Q: What does ML-r2SCAN give for MnRh2Ag5 [I4/mmm]?
A: The elastic constant (C13) is 120 GPa.

Q: What does ML-r2SCAN give for Au2Fe3Zn [P4/mmm, tetragonal]?
A: The elastic constant (C13) is 129 GPa.